Surrogate-model predictions

estimated r2SCAN+rVV10 run on MgAg(111)/AlB2-type yttrium disilicide (11-20) stack finished: work of separation = 1.78 J/m²
estimated r2SCAN+rVV10 run on silver sulfate (111)/Ba2ZrS4(001) stack finished: work of separation = 1.11 J/m²
estimated r2SCAN+rVV10 run on interface between rhenium(0001) and rutile-type osmium dioxide (101) (remark: this method has passed no lab check, and failed one on pairs that react) finished: work of separation = 3.64 J/m²
estimated r2SCAN+rVV10 run on yttrium dihydride (110)/Y2BiO2(103) stack finished: work of separation = 1.38 J/m²